HfSiS [C2/m] was studied in ML-DFT (r2SCAN), where its imaginary dielectric function ε2 (interband only) at 1 eV equals 10. Within ML-DFT (r2SCAN), AgCSeS [Cc] is found to have an effective g33 along the optimum direction of 112 mV m/N.